Estimates for ideal, clean interfaces

{"formula": "Cmcm Zr3AlN(010) on Pnnm Ti2Se(110)", "xc": "ML-predicted r2SCAN+rVV10", "work of separation [J/m²]": 3.42}
{"formula": "tetragonal molybdenum dioxide (100) on a hexagonal Ti₂AlC (0001) substrate", "xc": "ML-predicted r2SCAN+rVV10", "work of separation [J/m²]": 4.34}
{"formula": "Fd-3m ScNi2(111) on P63/mmc Ti2AlN(0001)", "xc": "ML-predicted r2SCAN+rVV10", "work of separation [J/m²]": 4.95}
{"formula": "I4/mmm Bi2O2Se(103) on F-43m LiZnP(110)", "xc": "ML-predicted r2SCAN+rVV10", "work of separation [J/m²]": 0.76}
{"formula": "body-centered cubic vanadium (111) on a hexagonal titanium diboride (10-11) substrate", "xc": "ML-predicted r2SCAN+rVV10", "work of separation [J/m²]": 4.55}
{"formula": "cubic hafnium carbide (100) on a tetragonal CuAu (110) substrate", "xc": "ML-predicted r2SCAN+rVV10", "work of separation [J/m²]": 2.23}
{"formula": "P4/mmm NbRu(101) on Fm-3m Pt(100)", "xc": "ML-predicted r2SCAN+rVV10", "work of separation [J/m²]": 5.46}
{"formula": "rhombohedral lanthanum aluminate (11-20) on a rhombohedral magnesium titanate (01-12) substrate", "xc": "ML-predicted r2SCAN+rVV10", "work of separation [J/m²]": 1.71}
{"formula": "413 MAX phase AlTi₄N₃ (0001) on an antifluorite dirhodium phosphide (100) substrate", "xc": "ML-predicted r2SCAN+rVV10", "work of separation [J/m²]": 6.09}
{"formula": "monoclinic hafnium oxide (11-1) on a tetragonal Na₂HgO₂ (001) substrate", "xc": "ML-predicted r2SCAN+rVV10", "work of separation [J/m²]": 0.74}
{"formula": "cubic Laves phase LuIr₂ (110) on a cubic rubidium telluride (110) substrate", "xc": "ML-predicted r2SCAN+rVV10", "remark": "this method failed a lab check: work of separation", "work of separation [J/m²]": 1.1}
{"formula": "osmium (0001)/carbon (111) (diamond structure) interface", "xc": "ML-predicted r2SCAN+rVV10", "remark": "this method failed its lab check", "work of separation [J/m²]": 2.68}
{"formula": "Y(0001) on K-ended KMgF3(001) (cubic perovskite structure)", "xc": "ML-predicted r2SCAN+rVV10", "remark": "this method failed a lab check: a work of adhesion's change between two substrates", "work of separation [J/m²]": 0.47}
{"formula": "zinc (0001)/tin dioxide (110) (rutile structure) interface", "xc": "ML-predicted r2SCAN+rVV10", "remark": "this method failed a lab check: a work of adhesion's change between two substrates", "work of separation [J/m²]": 1.25}
{"formula": "tetragonal Zr₃Te (100) on a cubic perovskite rubidium germanium iodide (100) substrate", "xc": "ML-predicted r2SCAN+rVV10", "remark": "this method failed a lab check: work of separation", "work of separation [J/m²]": 1.8}
{"formula": "CuZn (110)/carbon (0001) (graphite structure) interface", "xc": "ML-predicted r2SCAN+rVV10", "remark": "this method failed its lab check", "work of separation [J/m²]": 0.36}